Properties predicted by machine learning for known or invented materials (not calculations).

Calculations on Ti$_2$MoPt [P4/mmm] with ML-r2SCAN meta-GGA yield a maximum plasma frequency of 5.0 eV. With ML-r2SCAN meta-GGA, we obtain for Ho$_5$Ti$_4$H$_{10}$Pd$_6$I$_5$O$_{30}$ [P2$_1$/m] a polaronic binding energy of a conduction electron of 167 meV. Calculations on MgPdLaAg [F$\bar{4}$3m] with ML-r2SCAN meta-GGA yield an absorption cross section per unit volume of a small sphere in water from 400 to 700 nm of 28 μm²/μm³. With ML-r2SCAN+rVV10, we obtain for Na2In2SiSe6 [Cc] a Debye velocity of 1.8 km/s.